Estimates for ideal, clean interfaces

* LuIr₂(111)/Sr₃Ti₂O₇(001) interface: surrogate r2SCAN+rVV10 (remark: this method failed a lab check: work of separation) work of separation 1.5 J/m²
* hexagonal Co(0001)/MoGe₂(001) interface: surrogate r2SCAN+rVV10 work of separation 3.5 J/m²
* NiGe(011)/TmOI(001) interface: surrogate r2SCAN+rVV10 (remark: this method failed a lab check: work of separation) work of separation 0.3 J/m²
* Be(0001)/BaZrN₂(001) interface: surrogate r2SCAN+rVV10 (remark: this method failed a lab check: work of separation) work of separation 1.1 J/m²
* Fd-3m ScNi2(100) on Fm-3m Ir(110): surrogate r2SCAN+rVV10 work of separation 5.1 J/m²
* BaMoO₃(100)/SrHfO₃(001) interface: surrogate r2SCAN+rVV10 (remark: this method failed a lab check: work of separation) work of separation 1.6 J/m²
* TiAl(001)/NbP(103) interface: surrogate r2SCAN+rVV10 work of separation 4.7 J/m²
* DyH₂(110)/CaZnF₄(001) interface: surrogate r2SCAN+rVV10 (remark: this method failed a lab check: work of separation) work of separation 1.2 J/m²
* CuSe₂(101)/TiSi(001) interface: surrogate r2SCAN+rVV10 work of separation 1.9 J/m²
* Pnma GeSe(100) on Imm2 SrSi6N8(110): surrogate r2SCAN+rVV10 work of separation 0.9 J/m²
* CuCl(110)/AgScO₂(0001) interface: surrogate r2SCAN+rVV10 work of separation 0.7 J/m²
* CuSe₂(101)/FeAl₃Si₂(001) interface: surrogate r2SCAN+rVV10 work of separation 2.5 J/m²
* MgPd(100)/RbAlF₄(001) interface: surrogate r2SCAN+rVV10 (remark: this method failed a lab check: work of separation) work of separation 0.2 J/m²
* CaZn₂As₂(101̄1)/NaYS₂(101̄4) interface: surrogate r2SCAN+rVV10 work of separation 0.9 J/m²
* Ta(110)/YSi(001) interface: surrogate r2SCAN+rVV10 work of separation 3 J/m²
* Hf₂Si(101)/WSi₂(101) interface: surrogate r2SCAN+rVV10 work of separation 3.9 J/m²
* ErSb(100)/Pd₂B(010) interface: surrogate r2SCAN+rVV10 work of separation 1.9 J/m²
* Cmce CoGe2(111) on F-43m AlP(100): surrogate r2SCAN+rVV10 (remark: this method failed a lab check: work of separation) work of separation 1.5 J/m²
* P-6m2 WN(10-10) on Fd-3m LaRu2(111): surrogate r2SCAN+rVV10 work of separation 2.3 J/m²
* VIr₃(100)/Si(110) interface: surrogate r2SCAN+rVV10 (remark: this method failed a lab check: work of separation) work of separation 4.9 J/m²
* I41md NbAs(001) on Pn-3m SiC2N4(100): surrogate r2SCAN+rVV10 (remark: this method failed a lab check: work of separation) work of separation 2.7 J/m²
* TaNi₂(001)/CoGa(110) interface: surrogate r2SCAN+rVV10 work of separation 3.8 J/m²
* Fe₃Si(110)/PrScO₃(001) interface: surrogate r2SCAN+rVV10 (remark: this method failed a lab check: work of separation) work of separation 1.9 J/m²
* BP(100)/LiCl(100) interface: surrogate r2SCAN+rVV10 work of separation 0.1 J/m²